Machine-learning estimates, not calculations

ML-estimated r2SCAN+rVV10 gives P63mc MoN(11-20) on Pnnm PtGe2(010) an interfacial work of separation of 2.42 J/m^2.